A fitted model's guesses for materials that may not exist (not calculations).

| Compound | Space group | Theory | DOS(E_F) [per eV per atom] |
|---|---|---|---|
| hexagonal ScUP6Se10 | P6/mmm | ML-r²SCAN | 0.235 |
| Ce2Cu3Ta | R-3m | ML-r²SCAN | 1.06 |
| Ba3Si4Co4 | Immm | ML-r²SCAN | 0.543 |
| cubic NaCoCr4Se8 (sodium cobalt chromium selenide) | F-43m | ML-r²SCAN | 0.370 |
| MgZn20CdBi2 | Pmmm | ML-r²SCAN | 0.288 |
| orthorhombic intermetallic La2Pd3Bi5 | Cmc2_1 | ML-r2SCAN+rVV10 | 0.414 |
| tetragonal intermetallic Lu2CoGa8 | P4/mmm | ML-r²SCAN | 0.315 |
| tetragonal intermetallic VMn4Ni15 | P4/mmm | ML-r²SCAN | 0.512 |
| Sc8SbAs3Ru4 | Pm | ML-r2SCAN+rVV10 | 0.419 |
| Ru2PdNi8 | C2/m | ML-r²SCAN | 1.06 |
| Hf2Zr2Ga5Si5 | I4/mmm | ML-r²SCAN | 0.292 |
| CaPt3As | I4mm | ML-r²SCAN | 0.574 |